Rough figures, taken from calculations and perturbed at random.

Evaluating the (+1/+2) level relative to the valence band maximum for the N–vacancy complex (N_O–V_Zn) in InGaZnO4 (P2/m, atomically ordered alloy) (remark: N_O–v_Zn(+2) can rearrange into a lower defect; the host may rearrange around N_O–v_Zn(+2); the host may rearrange around N_O–v_Zn(+1); N_O–v_Zn can rearrange into a lower defect) with approximate DFT (r2SCAN) gives about 1.09 eV.
For the N–P complex (N_Se–P_Se) in 2H-WSe2, we find the approximate DFT (r2SCAN) association energy (N_Se^{×} + P_Se^{×} → (N_Se–P_Se)^{×}, positive = bound) to be 0.06 eV.
For reference, the approximate r2SCAN+rVV10 work of adhesion W_adh for rigid separation for the 1L-SnS2/Ti(0001) interface (remark: the sheet didn't stay whole) is about 9.41 J m⁻².
The approximate DFT (r2SCAN) number for the upper limit of the migration energy for three-dimensional diffusion of Ar diffusing interstitially in tetragonal SnO (P4/nmm, net charge 0) (remark: The lowest form's or the saddle's largest moves, in the smaller cell and then in HSE06, add up to over 0.8 Å, so HSE06's value is less sure) is 1.63 eV.
Property: work of adhesion Wad for rigid separation; system: largely disordered HfNi on a-Al2O3, interfacial oxygen 2 nm⁻² (remark: a learned potential made the glass); approximate DFT (r2SCAN) value: 3.63 J m⁻².
In approximate DFT (r2SCAN), the work of adhesion Wad for rigid separation associated with Ir3Ni on a-ZrO2 (remark: a learned potential made the glass) is 1.5 J m⁻².
As for O on As's site next to a vacancy of As in zinc-blende AlAs (F-43m) (remark: the host may rearrange around O_As–v_As(+2); O_As–v_As can rearrange into a lower defect; at or just beyond a band edge in HSE06), the (+2/+4) level relative to the valence band maximum with approximate DFT (r2SCAN) comes out at -0.39 eV.
With exchange and correlation described by approximate HSE06+SOC, the valence-band offset (In0.375Ga0.625As0.8125Sb0.1875 minus In0.0625Al0.9375As0.875Sb0.125) for In0.375Ga0.625As0.8125Sb0.1875/In0.0625Al0.9375As0.875Sb0.125 on InP(001) is about 0.5 eV.
As for P-4m2 Si3Ge(110) [diamond structure (100)] covered by R-3m NaTmS2(10-14) (remark: 4f levels left out), the conduction-band offset (NaTmS2 minus Si3Ge) with approximate r2SCAN+rVV10 with HSE06 band edges comes out at 1.37 eV.
The approximate hybrid DFT (HSE06) number for the 3D migration energy barrier Em of Zn diffusing interstitially in zinc-blende GaAs (F-43m, net charge 0) is about 1.88 eV.
For a system consisting of Ru3Zn on amorphous SiO2 (remark: a learned potential made the glass), the approximate DFT (r2SCAN) work of adhesion Wad for rigid separation is about 0.68 J m⁻².
We report the approximate r2SCAN+rVV10 with HSE06 band edges conduction-band offset (ZrSe2 minus WTeS) for a ZrSe2/WTeS van der Waals heterostructure as -0.5 eV.
Density functional theory with approximate r2SCAN+rVV10 with HSE06 band edges puts the valence-band offset (ScAl3C3 minus CsAu) for Pm-3m CsAu(110) covered by P63/mmc ScAl3C3(0001) at about 0.61 eV.
For S migration by the interstitial mechanism in Sc2O3 (Ia-3, bixbyite, charge +2), the approximate DFT (r2SCAN) 3D migration energy barrier Em is about 0.96 eV.
The approximate PBE0 functional places the (-4/-2) level relative to the valence band maximum for a Hf monovacancy (V_Hf) in o-HfO2 (Pca21) (remark: v_Hf(-4) may not be converged; v_Hf can rearrange into a lower defect) at 2.5 eV.
